Machine-learning estimates, not calculations

Bi on C's site next to S on C's site in 4H-SiC (P63mc) was studied in ML-estimated DFT-HSE06, where its binding energy E<sub>b</sub> (E<sub>F</sub> at the CBM, > 0 is attractive) equals 0.38 eV.
Within ML-DFT-HSE06, P on O's site next to interstitial K in α-quartz SiO2 (P3221) (remark: shallow levels aren't counted) is found to have a (0/+1) thermodynamic transition level above the valence band edge of 2.96 eV.